These calculated values have been blurred a little, so none is exact.

Property: association energy for Al_Sc⁺ + Mg_Sc⁺ → (Al_Sc-Mg_Sc)²⁺ (energy released on pairing); system: the Mg_Sc-Al_Sc associate in cubic Sc₂O₃ (Ia3̄, cubic) (remark: the host may rearrange around Al_Sc–Mg_Sc(+2); the host may rearrange around Mg_Sc(+1)); approximate HSE06 value: about 0.47 eV.
Approximate HSE06 puts the association energy for Hf_Ga⁺ + V_Ga⁻ → (Hf_Ga-V_Ga)⁰ (energy released on pairing) for the V_Ga-Hf_Ga associate in monoclinic Ga₂O₃ (remark: Hf_Ga–v_Ga can rearrange into a lower defect; v_Ga can rearrange into a lower defect) at 0.7 eV.
With approximate HSE06, the association energy for Fermi level in the middle of the gap (energy released on pairing) for Be on Ga's site next to Si on Sb's site in zinc-blende GaSb (F-43m) is about -0.4 eV.
Applied to the V_Se-N_Se associate in cubic ZnSe, approximate HSE06 gives the association energy for Fermi level in the middle of the gap (energy released on pairing) as 0.77 eV.
Note on the Sc_Zr-Al_Zr associate in monoclinic ZrO₂ (remark: the host may rearrange around Al_Zr–Sc_Zr(0)): association energy for Al_Zr⁰ + Sc_Zr⁰ → (Al_Zr-Sc_Zr)⁰ (energy released on pairing) with approximate PBE0 is 0.89 eV.
At the approximate HSE06 level, the association energy for C_O⁴⁺ + W_Hf²⁺ → (C_O-W_Hf)⁶⁺ (energy released on pairing) for the W_Hf-C_O associate in HfZrO₄ (Pc, monoclinic, chemically ordered alloy) (remark: the host may rearrange around C_O–W_Hf(+6); C_O–W_Hf(+6) may not be converged; the host may rearrange around C_O(+4)) is about 0.4 eV.
